Crystal & Functional & Remark & Electron barrier height [eV] \\
\hline
4H-SiC (000-1) contacted by ScB2 & ML-r2SCAN with HSE06 band edges & this method failed a lab check & 0.75 \\
InP (100) contacted by BePd & ML-r2SCAN with HSE06 band edges & this method failed a lab check & 0.38 \\
SiGe (100) contacted by Dy & ML-r2SCAN with HSE06 band edges & this method failed a lab check; 4f levels left out & 0.24 \\
CdTe (001) contacted by ErH2 & ML-r2SCAN with HSE06 band edges & this method failed a lab check; 4f levels left out & 0.02 \\
Ta2Co on 3C-SiC(110) & ML-r2SCAN with HSE06 band edges & this method failed a lab check & 0.49 \\
Ag on AlN(0001) & ML-r2SCAN with HSE06 band edges & this method failed a lab check & 2.10 \\
AlP (001) contacted by ScSn2 & ML-r2SCAN with HSE06 band edges & this method failed a lab check & 0.27 \\
diamond (100) contacted by Sc3FeC4 & ML-r2SCAN with HSE06 band edges & this method failed a lab check & 4.01 \\
β-Ga2O3 (100) contacted by IrTe2 & ML-r2SCAN with HSE06 band edges & this method failed a lab check & 1.26 \\
β-Ga2O3 (100) contacted by Ti2Pd & ML-r2SCAN with HSE06 band edges & this method failed a lab check & 0.03 \\
CdS (0001) contacted by NbRh & ML-r2SCAN with HSE06 band edges & this method failed a lab check & -0.10 \\
VPt on InP(110) & ML-r2SCAN with HSE06 band edges & this method failed a lab check & 0.36 \\
GaAs (100) contacted by Sc5Sn3 & ML-r2SCAN with HSE06 band edges & this method failed a lab check & 0.39 \\
Ta2B on β-Ga2O3(100) & ML-r2SCAN with HSE06 band edges & this method failed a lab check & 0.25 \\
CuGa2 on β-Ga2O3(010) & ML-r2SCAN with HSE06 band edges & this method failed a lab check & 0.68 \\
SiGe (110) contacted by V3Rh & ML-r2SCAN with HSE06 band edges & this method failed a lab check & 0.70 \\
CdSe (0001) contacted by La3Sn7 & ML-r2SCAN with HSE06 band edges & this method failed a lab check & -0.49 \\
InGaP2 (001) contacted by ScGa & ML-r2SCAN with HSE06 band edges & this method failed a lab check & 0.62 \\
ZnS (001) contacted by NbPtSi & ML-r2SCAN with HSE06 band edges & this method failed a lab check & 1.36 \\
Ge (110) contacted by WRh3 & ML-r2SCAN with HSE06 band edges & this method failed a lab check & 0.60 \\
GaN (0001) contacted by HfGa2 & ML-r2SCAN with HSE06 band edges & this method failed a lab check & 0.31 \\
InGaAs2 (001) contacted by NiAl & ML-r2SCAN with HSE06 band edges & this method failed a lab check & -0.07 \\
diamond (100) contacted by Zr5Pb3 & ML-r2SCAN with HSE06 band edges & this method failed a lab check & 3.94 \\
AlGaAs2 (001) contacted by NiSb2 & ML-r2SCAN with HSE06 band edges & this method failed a lab check & 1.07 \\
ReSi on InP(001) & ML-r2SCAN with HSE06 band edges & this method failed a lab check & 0.39 \\
H-terminated diamond (100) contacted by CaAu5 & ML-r2SCAN with HSE06 band edges & this method failed a lab check & 4.23 \\
InGaP2 (001) contacted by V3Pt & ML-r2SCAN with HSE06 band edges & this method failed a lab check & 0.83 \\
c-BN (001) contacted by TiS & ML-r2SCAN with HSE06 band edges & this method failed a lab check & 3.22 \\
ScIr on GaN(0001) & ML-r2SCAN with HSE06 band edges & this method failed a lab check & 0.64 \\
ZrB12 on Si(001) & ML-r2SCAN with HSE06 band edges & this method failed a lab check & 0.36 \\
4H-SiC (000-1) contacted by LaPb3 & ML-r2SCAN with HSE06 band edges & this method failed a lab check & 2.44 \\
Ta3Sn on Ge(110) & ML-r2SCAN with HSE06 band edges & this method failed a lab check & 0.54 \\